Estimated by a model fitted to DFT

{"formula": "monoclinic HfO2", "sg": "P21/c", "case": "Br occupying one O site paired with the In_Hf substitutional defect at nearest-neighbour distance", "xc": "ML-predicted HSE06", "Fermi-level-dependent binding energy at the conduction band's bottom [eV]": 0.73}
{"formula": "α-Al2O3", "case": "one Fe atom in an interstitial position adjacent to substitutional Ti on the Al site", "xc": "ML-predicted HSE06", "energy lowering upon pairing, Ti_Al(0) + Fe_i(+1) → Ti_Al–Fe_i(+1) [eV]": 0.54}
{"formula": "CaF2", "case": "interstitial Br atom, q = -1, fluorite-type", "xc": "ML-predicted r2SCAN", "rate-limiting migration barrier [eV]": 0.86}
{"formula": "α-quartz SiO2", "case": "P on O's site next to interstitial Cu", "xc": "surrogate HSE06", "binding energy associated with P_O(+1) + Cu_i(+1) → P_O–Cu_i(+2) [eV]": -0.33}
{"formula": "wurtzite GaN", "sg": "P63mc", "case": "extra, interstitial oxygen atom beside interstitial iron", "xc": "ML-HSE06", "remark": "shallow levels aren't counted", "E(+2/+1) − E_VBM [eV]": 1.09}
{"formula": "wurtzite AlN", "case": "Te_N-Cl_i pair", "xc": "ML-estimated HSE06", "binding energy (positive if they attract) (Te_N(+1) + Cl_i(0) → Te_N–Cl_i(+1)) [eV]": 0.46}
{"formula": "diamond cubic silicon", "sg": "Fd-3m, No. 227", "case": "pair made of a vanadium interstitial and a tin substitutional", "xc": "surrogate HSE06", "binding energy (positive if they attract) (Sn_Si(0) + vanadium_i(+1) → Sn_Si–vanadium_i(+1)) [eV]": 0.17}
{"formula": "3C-carborundum", "sg": "F-43m", "case": "interstitial vanadium diffusion, q = 0", "xc": "estimated DFT-r2SCAN", "migration barrier [eV]": 2.34}
{"formula": "GaSb", "sg": "F-43m", "case": "-1 state of W_Ga with a neighbouring V_Ga, zinc-blende", "xc": "ML-r2SCAN", "diffusion barrier [eV]": 1.89}
{"formula": "C-type Y2O3", "case": "nearest-neighbor pair of a Co atom at an interstitial site and substitutional F on the O sublattice", "xc": "ML-estimated HSE06", "remark": "shallow levels aren't counted", "ε(0/-1) above the valence band maximum [eV]": 5.05}
{"formula": "Ge-I", "case": "nearest-neighbor pair of a Mn_i interstitial and a missing Ge atom", "xc": "surrogate HSE06", "binding energy (positive if they attract) (between neutral defects) [eV]": 2.86}
{"formula": "periclase (MgO)", "case": "complex of substitutional Sn on the Mg sublattice and a Ti atom occupying a Mg site", "xc": "ML-estimated HSE06", "remark": "shallow levels aren't counted", "+1/0 charge-state transition energy above the VBM [eV]": 4.97}
{"formula": "bulk 2H-WS2", "case": "W monovacancy immediately neighbouring Y occupying one W site", "xc": "ML-estimated HSE06", "binding energy (Fermi level at mid-gap) [eV]": 1.21}
{"formula": "YOF", "sg": "R-3m", "case": "diffusing Ta interstitials, q = +3, rhombohedral", "xc": "surrogate r2SCAN", "migration energy [eV]": 1.83}
{"formula": "monoclinic ZrO2", "case": "Ca on the Zr site next to a Na_i interstitial", "xc": "ML-predicted HSE06", "binding energy (attraction positive) for Ca_Zr(0) + Na_i(+1) → Ca_Zr–Na_i(+1) [eV]": 0.33}
{"formula": "HfZrO4", "sg": "Pc", "case": "substitutional Li on the Hf site immediately neighbouring Al on the Zr sublattice, an ordered alloy", "xc": "surrogate HSE06", "remark": "shallow levels aren't counted", "E(0/-1) − E_VBM [eV]": 1.35}